Surrogate-model predictions

| crystal | theory | remark | work of separation (WoS) [J m⁻²] |
|---|---|---|---|
| Fm-3m Cu(110) on P-6m2 WN(0001) | estimated r²SCAN+rVV10 | - | 4.46 |
| BaMg2Bi2(10-11) [P-3m1] on a SrCaGe(100) [Pnma] substrate | estimated r²SCAN+rVV10 | - | 0.88 |
| LaSb(100) [Fm-3m] on a CsHgF3(100) [Pm-3m] substrate | estimated r²SCAN+rVV10 | this method failed a lab check: work of separation | 2.25 |
| TaSi2(0001) [P6422] on a CuAu(101) [P4/mmm] substrate | estimated r²SCAN+rVV10 | - | 3 |
| Nb2AlC(0001) [P63/mmc] on a TmIn3(111) [Pm-3m] substrate | estimated r²SCAN+rVV10 | - | 3.24 |
| Fm-3m NaCl(100) on P4/nmm SrHCl(001) | estimated r²SCAN+rVV10 | - | 0.55 |
| ThSe(100) [Fm-3m] on a Na(110) [Im-3m] substrate | estimated r²SCAN+rVV10 | - | 0.42 |
| P4/mmm NbRu(110) on P-6m2 MoP(10-11) | estimated r²SCAN+rVV10 | - | 4.65 |
| ThRh3(111) [Pm-3m] on a PtSe2(0001) [P-3m1] substrate | estimated r²SCAN+rVV10 | - | 1.85 |
| Cu2SnTe3(010) [Imm2] on a Nb2O5(100) [C2/c] substrate | estimated r²SCAN+rVV10 | this method failed a lab check: work of separation | 0.27 |
| CuInSe2(101) [I-42d] on a PbO(100) [Pbcm] substrate | estimated r²SCAN+rVV10 | - | 0.29 |
| Sb2Se3(101) [Pnma] on an YSF(10-10) [P63/mmc] substrate | estimated r²SCAN+rVV10 | - | 0.46 |